# Values estimated by a neural network (not simulated directly)

At the ML-r2SCAN+U+rVV10 level, Tl2MgMnCl6 [C2/m] shows a predicted electronic band gap of 4.01 eV. According to ML-r2SCAN+rVV10, CF2N2Sr2 [P-3m1] has a conduction-band effective mass of 0.59 m_e.